Machine-learning estimates, not calculations

α-Al2O3, C_Al-N_i pair
functional: surrogate HSE06
energy gain upon C_Al(+1) + N_i(+2) → C_Al–N_i(+3): 1.47 eV

monoclinic HfO2 (P21/c), substitutional Te on the O site and N at a site normally held by O side by side
functional: surrogate HSE06
binding energy for E_F pinned at the host's own trapped hole's level: -3.34 eV

4H-SiC (P63mc), V_Si-Cl_i pair
functional: ML-HSE06
binding energy (positive if they attract) (v_Si(-1) + Cl_i(-1) → v_Si–Cl_i(-2)): 4.14 eV

m-zirconium(IV) oxide, pair made of As incorporated on the O sublattice and an interstitial vanadium atom
functional: ML-DFT-HSE06
remark: shallow levels aren't counted
transition level above valence band (+6/+4): 1.65 eV